Estimates from a network trained on simulations for possibly hypothetical materials (not simulated directly)

We ran ML-GW (G0W0 from HSE06) on Cs5Sc3Ge5Sb2S15 [P21] and found that its estimated band gap is 2.77 eV. When Al0.5Ga0.5As0.875Sb0.125/Al0.125Ga0.875As0.8125P0.1875 on GaAs(001) is calculated with ML-HSE06+SOC (remark: this method failed a lab check), the hole barrier from the first layer into the second is 0.10 eV. We ran ML-HSE06 hybrid DFT on monoclinic ZnNb$_{2}$AsO$_{4}$ [No. 8] and found that its estimated band gap is 0.00 eV. When an O atom occupying a S lattice site in monoclinic barium disulfide [No. 15] is calculated with ML-r2SCAN+rVV10 with HSE06 band edges (remark: further charges may be stable), the transition level above valence band (+1/0) is 0.56 eV. We ran ML-r2SCAN+rVV10 on Ibam Ti6Ge5(010) on Pnma YAlO3(001) (remark: this method failed a lab check) and found that its work of separation is 1.91 J/m². When Sm8Rh7ZnSb16 [I-4m2] is calculated with ML-r2SCAN meta-GGA (remark: 4f levels left out), the estimated band gap is 0.00 eV. When a Ta$_{2}$AlC contact to Si(001), with segregated In is calculated with ML-r2SCAN with HSE06 band edges (remark: this method failed a lab check), the electron barrier is 0.34 eV. When a Cu atom occupying a Zn lattice site in hexagonal zinc sulphide [No. 186] is calculated with ML-HSE06 hybrid DFT (remark: further charges may be stable), the transition level above valence band (0/-1) is 1.02 eV. When orthorhombic LiOF [No. 59] is calculated with ML-r2SCAN+U+rVV10, the mean electron mass is 2.9 m_e. When Y2Mo2SeS3O16 [P-1] is calculated with ML-r2SCAN+U, the hole mass is 16.2 m_e. When CoYO3 [R-3] is calculated with ML-HSE06 hybrid DFT, the electronic permittivity is 4.93. When a film of Pt(100) on CaO(100) is calculated with ML-r2SCAN+rVV10 with HSE06 band edges (remark: this method failed a lab check), the electron barrier is 2.88 eV.